# Approximate values from a learned model for real and hypothetical materials

According to ML-r2SCAN, AuPtNi2In2Y3 (space group Cmmm) has a ΔEf of -0.7 eV/atom.
According to ML-r2SCAN, Au7MgSr2 (space group P-4m2) has a ΔEf of -0.6 eV/atom.
According to ML-r2SCAN+rVV10, ReS2O9Cl (space group P-1) has a ΔEf of -1.4 eV/atom.
According to ML-r2SCAN, CeCu2Ge2 (space group I4/mmm) has a ΔEf of -0.6 eV/atom.